Surrogate-model predictions

We ran ML-estimated r²SCAN+rVV10 on the orthorhombic SrSn(001)/rhombohedral CdCN₂(112̄0) interface (remark: this method failed a lab check: work of separation) and found that its work of separation is 1.06 J/m².
When the orthorhombic Ni₂Ge(101)/cubic Mg₂Si(111) interface is calculated with ML-estimated r²SCAN+rVV10 (remark: this method failed a lab check: work of separation), the work of separation is 1.91 J/m².
We ran ML-estimated r²SCAN+rVV10 on the cubic MgAl₂O₄(110)/cubic CsAu(100) interface and found that its work of separation is 0.75 J/m².
When the cubic Co₂MnSi(111)/cubic HfO₂(111) interface is calculated with ML-estimated r²SCAN+rVV10 (remark: this method failed a lab check: work of separation), the work of separation is 1.4 J/m².
When the orthorhombic Fe₃C(110)/cubic TiRu(100) interface is calculated with ML-estimated r²SCAN+rVV10, the work of separation is 4.51 J/m².
We ran ML-estimated r²SCAN+rVV10 on the cubic CoAl(100)/hexagonal Hf(101̄1) interface and found that its work of separation is 5.93 J/m².
We ran ML-estimated r²SCAN+rVV10 on Fm-3m HfN(100) on Fm-3m Rh(100) and found that its work of separation is 3.98 J/m².
When P42/nmc HfO2(100) on Pnnm FeP2(010) is calculated with ML-estimated r²SCAN+rVV10, the work of separation is 1.57 J/m².